Surrogate-model predictions for known or invented materials (not calculations)

We ran ML-r2SCAN+rVV10 on cubic NaCl(100) with an A15 W(110) overlayer (remark: this method failed a lab check) and found that its ideal work of separation is 0.69 J m⁻².
When rhombohedral LaAlO3(01-12) with a cubic TiN(100) overlayer is calculated with ML-r2SCAN+rVV10 (remark: this method failed a lab check), the ideal work of separation is 1.14 J m⁻².
We ran ML-r2SCAN+rVV10 on orthorhombic NdRhO3(100) with a cubic KMgF3(100) overlayer (remark: this method failed a lab check) and found that its ideal work of separation is 1.19 J m⁻².
We ran ML-r2SCAN+rVV10 on tetragonal Cu2HgGeS4(110) with an A15 Nb3Au(110) overlayer (remark: this method failed a lab check) and found that its ideal work of separation is 3.57 J m⁻².
We ran ML-r2SCAN+rVV10 on Fm-3m Pt(100) on Pbcn AlTaO4(010) (remark: this method failed a lab check) and found that its ideal work of separation is 1.36 J m⁻².
We ran ML-r2SCAN+rVV10 on orthorhombic TiSi(001) with a cubic RbH(110) overlayer (remark: this method failed a lab check) and found that its ideal work of separation is 1.11 J m⁻².
We ran ML-r2SCAN+rVV10 on trigonal SrZn2As2(10-11) with a B1 CdO(100) overlayer (remark: this method failed a lab check) and found that its ideal work of separation is 0.94 J m⁻².
We ran ML-r2SCAN+rVV10 on cubic BaSe(100) with an orthorhombic Sr2PdO3(001) overlayer (remark: this method failed a lab check) and found that its ideal work of separation is 0.54 J m⁻².
We ran ML-r2SCAN+rVV10 on rhombohedral MgPdF6(21-3-2) with a rhombohedral RbDyS2(11-20) overlayer (remark: this method failed a lab check) and found that its ideal work of separation is 1.38 J m⁻².
When tetragonal BaHfN2(001) with a trigonal Ta2C(10-10) overlayer is calculated with ML-r2SCAN+rVV10 (remark: this method failed a lab check), the ideal work of separation is 2.23 J m⁻².
We ran ML-r2SCAN+rVV10 on P4mm PbTiO3(100) on C2/c Li3TaO4(010) (remark: this method failed a lab check) and found that its ideal work of separation is 1.95 J m⁻².
When B1 MgO(100) with a tetragonal BaNb4O6(001) overlayer is calculated with ML-r2SCAN+rVV10 (remark: this method failed a lab check), the ideal work of separation is 1.89 J m⁻².
When cubic Cu3TaS4(100) with a tetragonal CuAl2(101) overlayer is calculated with ML-r2SCAN+rVV10 (remark: this method failed a lab check), the ideal work of separation is 0.92 J m⁻².
We ran ML-r2SCAN+rVV10 on cubic ScSe(100) with a monoclinic ZnV2O6(201) overlayer (remark: this method failed a lab check) and found that its ideal work of separation is 1.82 J m⁻².
We ran ML-r2SCAN+rVV10 on R-3m MgAl2Se4(0001) on F-43m BP(111)A, fit 2 (remark: this method failed a lab check) and found that its ideal work of separation is 0.32 J m⁻².
When monoclinic Al2O3(100) with a trigonal Sb2Te(0001) overlayer is calculated with ML-r2SCAN+rVV10 (remark: this method failed a lab check), the ideal work of separation is 0.30 J m⁻².
We ran ML-r2SCAN+rVV10 on mullite-type Bi2Al4O9(010) with an orthorhombic CaZrO3(001) overlayer (remark: this method failed a lab check) and found that its ideal work of separation is 0.67 J m⁻².
When Pnma Co2Si(001) on Pm-3m SrHg(111) is calculated with ML-r2SCAN+rVV10 (remark: this method failed a lab check), the ideal work of separation is 2.18 J m⁻².
When P63/mmc TaS2(0001) on C2/m Ir3Sn4(100) is calculated with ML-r2SCAN+rVV10 (remark: this method failed a lab check), the ideal work of separation is 1.47 J m⁻².
When Pa-3 RuTe2(111) on P63mc ZnO(11-20), fit 3 is calculated with ML-r2SCAN+rVV10 (remark: this method failed a lab check), the ideal work of separation is 0.82 J m⁻².
We ran ML-r2SCAN+rVV10 on ferroelectric orthorhombic HfO2(110) with a cubic Fe(100) overlayer, lattice match 2 (remark: this method failed a lab check) and found that its ideal work of separation is 1.93 J m⁻².
When 1:2 ordered perovskite Ba3MgNb2O9(01-11) with a cubic CdTe(110) overlayer is calculated with ML-r2SCAN+rVV10 (remark: this method failed a lab check), the ideal work of separation is 0.47 J m⁻².
When tetragonal Ba2ZnN2(001) with a hexagonal CaAgP(10-10) overlayer, lattice match 3 is calculated with ML-r2SCAN+rVV10 (remark: this method failed a lab check), the ideal work of separation is 1.26 J m⁻².
We ran ML-r2SCAN+rVV10 on α-Ta(100) with a cubic ZnS(110) overlayer (remark: this method failed a lab check) and found that its ideal work of separation is 2.60 J m⁻².
We ran ML-r2SCAN+rVV10 on monoclinic BiVO4(010) with a cubic TiN(100) overlayer (remark: this method failed a lab check) and found that its ideal work of separation is 1.44 J m⁻².
When orthorhombic Ag3PS4(010) with a tetragonal LaOBr(001) overlayer is calculated with ML-r2SCAN+rVV10 (remark: this method failed a lab check), the ideal work of separation is 0.27 J m⁻².
When monoclinic Al2O3(100) with a layered hexagonal MgMoN2(10-12) overlayer is calculated with ML-r2SCAN+rVV10 (remark: this method failed a lab check), the ideal work of separation is 1.16 J m⁻².
We ran ML-r2SCAN+rVV10 on Pnma HfSi(110) on Fm-3m SnTe(100) (remark: this method failed a lab check) and found that its ideal work of separation is 1.37 J m⁻².
We ran ML-r2SCAN+rVV10 on cubic Sc2O3(100) with a monoclinic MoO2(010) overlayer (remark: this method failed a lab check) and found that its ideal work of separation is 1.48 J m⁻².
We ran ML-r2SCAN+rVV10 on Pnma MoGe2(100) on Pmmn CuTe(001) (remark: this method failed a lab check) and found that its ideal work of separation is 0.71 J m⁻².
When hexagonal Ti2AlC(0001) with a cubic GaSb(100) overlayer is calculated with ML-r2SCAN+rVV10 (remark: this method failed a lab check), the ideal work of separation is 3.23 J m⁻².
We ran ML-r2SCAN+rVV10 on CuAl2-type FeSn2(110) with a cubic Laves phase YPt2(111) overlayer (remark: this method failed a lab check) and found that its ideal work of separation is 2.95 J m⁻².